Machine-learning estimates, not calculations

Calculations on the P_O–Zr_Hf complex in m-hafnia with ML-HSE06 (remark: shallow levels aren't counted) yield a (3+/1+) transition level above the valence band of 2.38 eV.
Calculations on Fe migration by the vacancy mechanism in SiC [P63mc] (4H, on Si's site, paired with a vacancy of Si, charge 0) with ML-estimated r²SCAN yield a migration barrier of 4.71 eV.
Calculations on the N_O–Na_i complex in monoclinic zirconium dioxide with ML-estimated HSE06 yield a pair binding energy (isolated defects minus complex) for N_O^1- + Na_i^1+ -> (N_O-Na_i)^0 of 0.34 eV.
With ML-predicted HSE06, we obtain for the Be_Zn–Na_Zn complex in wurtzite zinc(II) oxide a pair binding energy (isolated defects minus complex) for Be_Zn^0 + Na_Zn^1- -> (Be_Zn-Na_Zn)^1- of 0.18 eV.
Calculations on the As_Al–B_Al complex in wurtzite aluminum nitride with surrogate HSE06 (remark: shallow levels aren't counted) yield a (0/2−) transition level above the valence band of 4.9 eV.
With ML-HSE06, we obtain for the Cl_i–K_i complex in diamond cubic silicon a pair binding energy (isolated defects minus complex) for Fermi energy at the valence band edge of -0.02 eV.